Sr2Zn8Cu14Pd2Au3 in No. 187 | ML-DFT-r2SCAN | reflectance (633 nm) 75.3 %